1. W solute in Al at 850 K: ML-r²SCAN segregation free energy at grain boundaries (ΔF_seg) -0.3 eV
2. LiCd2GaS4(110) surface [Pmn2_1], from the bulk band edges: ML-r²SCAN IP 6.4 eV
3. iron orthoniobate (FeNbO4) [P2/c]: ML-HSE06 electronic dielectric constant 5.6
4. Hf6PtS2 [P-62m]: ML-r²SCAN bulk elastic modulus 154 GPa
5. NaI (110) (Fm-3m)/LaAlO3 (11-20) (R-3c): ML-r2SCAN+rVV10 with HSE06 band edges valence band step from LaAlO3 to NaI 1.1 eV
6. body-centered cubic molybdenum, dilute limit of Si doping: ML-r²SCAN solution enthalpy referenced to the pure solute element -0.5 eV
7. Be5VC3(010) surface [C2/m]: ML-r²SCAN work function Φ 4.0 eV
8. Ru(0001) on YF3(010) (β-YF3 structure): ML-r2SCAN+rVV10 with HSE06 band edges n-type SBH 3.8 eV
9. Mg3Sb2 (0001) (P-3m1) covered by BaO (100) (Fm-3m): ML-r2SCAN+rVV10 (remark: this method failed a lab check) work of separation 1.1 J m⁻²
10. HoAl2Co2HSe3 [P-1], at 300 K: ML-r²SCAN monoisotopic lattice thermal conductivity 2.8 W/m-K
11. BaSrMgAsP [Cmc21], (010) surface, from the bulk band edges: ML-r2SCAN+rVV10 IP 2.9 eV
12. TiNi/3C-SiC (100) metal-semiconductor junction: ML-r²SCAN interface energy E_int 1.3 J m⁻²
13. Sr3In2P4 [Pnnm]: ML-r2SCAN+rVV10 electron band mass 0.21 m₀
14. Pd2Ta5N4(10-11) surface [P6_3/mmc]: an ML model of the study of adsorption in HSE06+D4 (starting from r2SCAN's structures) E_ads of OH (HSE06+D4) -2.1 eV
15. a-ZnO–SnO2–ZrO2 (67 mol% ZnO, 23 mol% SnO2, 10 mol% ZrO2): ML-r2SCAN+rVV10 (remark: a learned potential made the glass) elastic modulus 109 GPa
16. Pb(OH)N [Cmc2_1], temperature: 300: ML-r2SCAN+rVV10 average lattice thermal conductivity κ_L at 300 K without isotope scattering (Boltzmann transport equation, r2SCAN) 6 W/m-K
17. Li3Ga [Fm-3m]: ML-r²SCAN intrinsic resistivity at 300 K 15 μΩ-cm
18. Mn4AlSi3N8 [P1], (-121) surface: ML-r²SCAN work function Φ 4.1 eV
19. PbBiS2F [P4/nmm]: ML-G0W0 with spin-orbit coupling estimated band gap 1.0 eV
20. a-Zr0.65Hf0.35O1.36N0.43: ML-r2SCAN+rVV10 (remark: a learned potential made the glass) elastic modulus 151 GPa
21. ML WS2 channel with an amorphous Hf0.6Sc0.4O1.8 dielectric: ML-r2SCAN with hybrid band edges (remark: a learned potential made the glass; this method failed a lab check) CBO (Hf0.6Sc0.4O1.8 relative to WS2) 2.1 eV
22. MgMnSe2 [R3m]: ML-r²SCAN hole eff. mass 1.6 m₀
23. amorphous Y76Si24 oxide: ML-r²SCAN (remark: a learned potential made the glass) E_form -3.5 eV/atom
24. Ta2Mn3Ga2Co [P4_2/mmc]: ML-r²SCAN G-modulus 77 GPa